Machine-learning estimates for materials that may not exist (not first-principles results).

Rb2Ta2(HP5O16)(PO4)2 [P21/m] by ML-r2SCAN → hole mass 16.5 m0
K3Tl3PbBr8 [R-3m] by ML-r2SCAN+rVV10 → hole mass 2.09 m0
CrRbTe2 [R-3m] by ML-r2SCAN → hole mass 0.77 m0
RuCuF6 [R-3] by ML-r2SCAN → hole mass 4.9 m0
Ta2FeO5N [P1] by ML-r2SCAN+U → hole mass 6.7 m0
BiTlCl6 [P3] by ML-r2SCAN+rVV10 → hole mass 3.8 m0
C11H15N3OS [P-1] by ML-r2SCAN+rVV10 → hole mass 9.3 m0
HfZnTeO6 [P312] by ML-r2SCAN → hole mass 3.08 m0
CdK3HCl6 [Cccm] by ML-r2SCAN+rVV10 → hole mass 5.3 m0
SnNiNaS6 [P312] by ML-r2SCAN → hole mass 3.5 m0
Cu2SiH31C24Se2N8 [R3m] by ML-r2SCAN+rVV10 → hole mass 9.9 m0
In5AgSe8 [P-42m], carriers: holes by ML-HSE06 with spin-orbit coupling where it matters, averaged at 300 K, over all directions → ⟨mh*⟩ (HSE06) 1.04 m0
TiSc2Li2Se6 [R3] by ML-r2SCAN → hole mass 0.49 m0
RuOF2 [Immm] by ML-r2SCAN → hole mass 0.45 m0
Rb2Rh(TeO3)2 [C2/m] by ML-r2SCAN → hole mass 9.1 m0
C8H22O6N2Pb [P21/c] by ML-r2SCAN+rVV10 → hole mass 2.31 m0
Ag2AsO2(NbO4) [Ia-3d] by ML-r2SCAN → hole mass 5.0 m0
Bi4Cd2Sr3Li2 [P-3m1] by ML-r2SCAN+rVV10 → hole mass 0.235 m0
KRb5Cl6 [C2/m] by ML-r2SCAN+rVV10 → hole mass 5.1 m0
Ca4PS2Cl [I4/mmm] by ML-r2SCAN+rVV10 → hole mass 0.72 m0
NbCa2Cs2Sb3O16 [P-4b2] by ML-r2SCAN+U → hole mass 8.0 m0
AgGdCaF6 [P-6] by ML-r2SCAN → hole mass 19.6 m0
SnBa21Te15S8 [C2] by ML-r2SCAN → hole mass 1.77 m0
C12Li12AgK5N2O22Se4 [P-1] by ML-r2SCAN+rVV10 → hole mass 8.0 m0